Estimates, from a fitted model

# ML-estimated static dielectric constant; ML-estimated Debye temperature [K]; ML-estimated volume per atom [Å³]
SrFeGe3Se8(SeH) (No. 2) is 11.8 195 24
Cr5Si2BO11 is 9.4 571 10.6
Ni0.16Mg0.84O is 9.3 861 9.3
LaYbTe0.15O2.85 is 24.4 358 15.5
Ba2LiAg13MoO12 is 13.3 186 16.1
ErBrMoO4 is 10.4 272 17.3
NdO3Y is 21.9 445 14.7
PbEu2PdO5 is 23.0 282 14.2
Na3Y2B3O9 is 9.7 465 12.0
EuO4Ta (No. 141) is 17.7 392 12.8
Sr3La2Ga2O9 is 21.2 416 14.5
Fe0.8487Ho0.0943O is 18.6 444 10.8
MnSr(CoO2)4 (No. 227) is 11.8 430 10.7
Zn3In2Ga3Fe3O15 is 13.6 490 11.2
TiRe2O9 is 16.8 268 15.3
CaZrTa2O8 is 27.9 453 12.1